Surrogate-model predictions

Formula & Theory & Remark & Work of separation [J/m^2] \\
\hline
film of titanium disilicide (021) (Cmcm) on orthorhombic molybdenum trioxide (100) & ML-estimated r2SCAN+rVV10 & this method failed a lab check: work of separation & 1.7 \\
film of rhombohedral nickel(II) sulfide (11-20) on cubic yttrium dodecaboride (110) & ML-estimated r2SCAN+rVV10 & - & 2.4 \\
film of trigonal Ti6O(10-10) on fcc cobalt(110) & ML-estimated r2SCAN+rVV10 & - & 5.5 \\
film of rhombohedral potassium lanthanum sulfide (10-14) on PbFCl-type calcium hydride bromide (001) & ML-estimated r2SCAN+rVV10 & - & 0.2 \\